Estimates for ideal, clean interfaces

| compound | method | remark | W_sep [J/m^2] |
|---|---|---|---|
| tetragonal Nb₅Te₄(110)/hexagonal Co(101̄1) stack | surrogate r²SCAN+rVV10 | - | 1.9 |
| P6/mmm BaAg5(11-21) on C2/m NbSb2(20-1) | surrogate r²SCAN+rVV10 | - | 1.5 |
| Fm-3m Fe3Al(110) on Pnma CaSnO3(001) | surrogate r²SCAN+rVV10 | this method failed a lab check: work of separation | 2.9 |
| tetragonal Zr₂Ni(110)/hexagonal Dy(0001) stack | surrogate r²SCAN+rVV10 | - | 2.9 |
| hexagonal LiPd(101̄0)/hexagonal Zr(0001) stack | surrogate r²SCAN+rVV10 | - | 4 |
| cubic NdB₆(111)/layered hexagonal MgMoN₂(101̄0) stack | surrogate r²SCAN+rVV10 | this method failed a lab check: work of separation | 1.6 |
| tetragonal TiAl₃(112)/hexagonal Hf₅Si₃(101̄0) stack | surrogate r²SCAN+rVV10 | - | 3.6 |
| Pt(001) on TaN-ended Ta2N(11−21) (ε-Fe2N structure) | surrogate r²SCAN+rVV10 | this method has passed no lab check, and failed one on pairs that react | 5.4 |
| D0a Cu₃Al(100)/rhombohedral CaGa₂As₂(112̄0) stack | surrogate r²SCAN+rVV10 | this method failed a lab check: work of separation | 1.6 |
| body-centered cubic Mo(110)/orthorhombic ZrPtGe(001) stack | surrogate r²SCAN+rVV10 | - | 4.1 |
| cubic ZnGa₂O₄(110)/orthorhombic Sr₂Nb₂O₇(010) stack | surrogate r²SCAN+rVV10 | - | 1 |
| Cu3Au(111) on HfN(001) (rock salt structure) | surrogate r²SCAN+rVV10 | this method has passed no lab check, and failed one on pairs that react | 2.7 |